Estimates, from a fitted model

Each compound, then its ML-estimated highest optical phonon frequency [cm⁻¹]
Tl₉Ge₂Bi₆I₃₁: 162
GeSCr: 361
AlGe₄HO₁₀: 1622
Ni₂CoK: 317
Cd₃TeS₂: 286
Te4Pd3: 186
Br4C6S2: 1483
CCuOS: 1710
SrTiGe₃O₉: 937
Nd₀.₉₅Ho₀.₀₅SnF₇: 639
HgTe₂Cl: 224
Hg₂GeBi₂: 160
Sr₂Fe₀.₅₈Ni₀.₄₂TeO₆: 759
ZnK₂GeSe₄: 296
FeMn₂H₆: 1802
Dy3CuO: 320
Cr₂.₃Mo₀.₇Ge₂: 314
Mg₂SO₃F₂: 1044
BeCsH₃: 1741
FeBaSbS₅: 415
Mn₀.₉₇Ni₀.₀₃Fe₂O₄ (No. 227): 628
BaAs₂O₆: 797
TbMn₃Se₃: 254
CuGeS₃: 433
Sb0.05P0.95: 505
K₂NaCr₀.₀₄In₀.₉₆F₆: 529
AlO5: 1249
KBi₀.₄Sb₀.₆O₂: 633
CaTe₂: 203
HoS3Sc: 358
CuLiC₂: 1973
Sr₂RbIO₆: 730